Estimates from a network trained on simulations for real and hypothetical materials:

Hf2S in P63/mmc
functional: ML-DFT-r2SCAN
electrical resistivity at 300 K: 44 uOhm cm

Be4Si2PN7 in C2, no. 5, beryllium-site aluminum
functional: ML-r2SCAN with HSE06 band edges
remark: further charges may be stable
ε(+1/0) − E_v: 5.0 eV

RbFr2Ge3TeO2 in I4/mmm, no. 139
functional: ML-DFT-HSE06
high-frequency relative permittivity: 5.0

TiCoNaO4 in Pnma, no. 62
functional: ML-DFT-r2SCAN
formation enthalpy: -2.3 eV atom⁻¹

GaP(110) [F-43m]/MgCN2(01-12) [R-3m] interface
functional: ML-r2SCAN+rVV10 with HSE06 band edges
band offset VBM(GaP) − VBM(MgCN2): 1.9 eV

Ge20BiF36 in P-3m1, no. 164
functional: ML-DFT-r2SCAN
predicted band-gap energy: 0.5 eV

Pt(100) [Fm-3m] on top of RbErO2(0001) [R-3m]
functional: ML-r2SCAN+rVV10 with HSE06 band edges
remark: this method failed a lab check; 4f levels left out
electron barrier height: 4.3 eV

LaYb2V2Bi3O14 in Fmm2
functional: ML-DFT-r2SCAN
effective hole mass: 7 m₀

RhPb2 deposited on InGaAs2(001)
functional: ML-DFT-r2SCAN
interface energy per unit area: 0.5 J/m^2

gold in Fm-3m, no. 225, dilute-limit Te incorporation
functional: ML-DFT-r2SCAN
dissolution energy from the elemental solute: 0.9 eV

KRu2P2 in I4/mmm, (112) surface
functional: ML-DFT-r2SCAN
specific surface energy: 1.1 J/m^2

CdBi5O9 in P1
functional: ML-DFT-HSE06
high-frequency relative permittivity: 5.8